Estimated by a model fitted to DFT

m-ZrO2, N on O's site next to Re on Zr's site by ML-predicted HSE06 (remark: shallow levels aren't counted) → transition level above valence band (+2/+1) 2.65 eV
polar orthorhombic HfO2, vacancy left by a missing O atom paired with substitutional B on the Hf site at nearest-neighbour distance by estimated HSE06 (remark: shallow levels aren't counted) → ε(0/-1) above the valence band maximum 4.4 eV